The following values are all machine-learning estimates of the named functional's results, rather than calculations or measurements. Some random noise has been added.

For the total complex binding energy (summed formation energies of the neutral constituents minus that of the neutral cluster) of a vacancy whose nearest neighbours include three Be and one Te in germanium, ML-DFT-HSE06 yields 4.85 eV.
The short answer is that the ML-DFT-HSE06 trapping energy (energy released when the neutral cluster binds one more neutral interstitial) for the defect in Ge made by adding an extra iron atom between lattice sites to the S4V complex is about 1.86 eV.
Evaluating the interstitial binding energy (relative to the existing neutral cluster and a distant neutral interstitial, positive if bound) for the defect in elemental silicon made by adding sodium at an interstitial site to a vacant site bordered by one Bi in substitutional positions with ML-DFT-HSE06 gives about 1.9 eV.
System: the dopant-decorated vacancy SeGa2V in α-germanium (remark: all defects neutral); functional: ML-DFT-HSE06; overall binding energy: about 3.1 eV.
For diamond cubic Si (Fd-3m) containing an extra tungsten atom between lattice sites attached to a single Sb3V defect, the interstitial detachment energy (cost of moving the added interstitial far from the cluster, all species neutral) expected from ML-DFT-HSE06 is 2.2 eV.
For Be on Si's site next to interstitial Cr in diamond cubic Si (Fd-3m), we find the ML-DFT-HSE06 binding energy of the complex (neutral pair from neutral constituents, positive means attraction) to be 2.3 eV.
ML-DFT-HSE06 binding energy for neutral defects (energy released on pairing) for the H_Ge–Cu_i complex in zinc-blende SiGe (an ordered alloy): about 3.02 eV.
At the ML-DFT-HSE06 level, the E<sub>b</sub> (positive if bound) for neutral pair from neutral constituents for Mn on Si's site next to Re on Si's site in diamond cubic Si (Fd-3m) is 1.7 eV.
The ML-DFT-HSE06 interstitial detachment energy (cost of moving the added interstitial far from the cluster, all species neutral) for niobium at an interstitial site attached to a vacant site bordered by two Ga in substitutional positions in Ge is 2.6 eV.
For the Mo–Ru complex (Mo_Ge–Ruᵢ) in diamond-cubic Ge (No. 227), ML-DFT-HSE06 gives the pairing energy for neutral pair from neutral constituents (positive if bound) as 2.12 eV.
For As_Ge–As_Ge in Ge, the pairing energy (positive = bound) for neutral pair from neutral constituents expected from ML-DFT-HSE06 is 0.0 eV.
We report the ML-DFT-HSE06 binding energy Eb (neutral pair from neutral constituents, positive means attraction) for the Ru_Si-Bi_Ge associate in zincblende Si0.5Ge0.5 (F-43m, chemically ordered alloy) as 1.1 eV.
